Estimates, from a fitted model

For each compound: ML-estimated band gap [eV]; ML-estimated high-frequency dielectric constant
RbNb₃S₂O₁₂ 3.4 3.89
NdTl3As2S8 1.8 6.7
CsZrCuO₃ 3.0 3.77
In₀.₉Ga₀.₁As₀.₂₉P₀.₇₁ 1.2 9.8
Na₃Gd₀.₉H₀.₁Br₆ 4.6 2.93
CaSnRuO₃F (P-6m2, No. 187) 1.7 4.51
K₂SnBr₃F₃ (Fm-3m, No. 225) 3.2 2.65
Ba3LiIrO6 0.40 5.7
InOCl 4.1 3.50
CdIn₂Li₂S₈Sc₂ 2.5 6.0
ZnPd₀.₀₀₀₅O₀.₉₉₉₅ 3.3 3.73
BrErO 5.6 3.93
YRbSe2 3.2 4.89
Fe(SbSe₂)₂ (C2/m, No. 12) 0.47 13.0
SrMnSb2O7 2.5 3.77
KEuSiSe₄ 1.4 6.0
Rb₂ZnSnS₄ 3.0 4.07
Ba₃Er₁.₈Lu₀.₂P₄S₁₆ 3.3 4.88
Cd₄GeS₆Co₀.₀₀₄₈Ni₀.₀₀₀₂ 2.5 5.6
CsLaZn₀.₉₅Cd₀.₀₅Te₃ (Cmcm, No. 63) 2.0 5.9
Ag2GaBTe4 1.7 9.1
Tm₂GeO₅ 5.5 3.42
Sr3PClO4 5.5 3.07
Cu₀.₉Ag₂.₁AsS₄ (Pmn2₁, No. 31) 1.6 7.6
BaV₂PbO₈ (C2/m, No. 12) 2.3 4.03
Ga₀.₈₁Sb₁.₁₉Te₀.₁₅ 0.61 16.1
CoSi2.7Ge0.3P3 1.4 16.3
RbGd0.08Y0.92Te2O6 3.6 3.54
Ca₂InNbS₆ 1.5 7.2
KSbO₂ 2.9 3.46
ScTa₁.₈Nb₀.₂NO₅ 2.6 5.7
Ta₀.₀₈W₀.₉₂Se₂ 1.4 12.5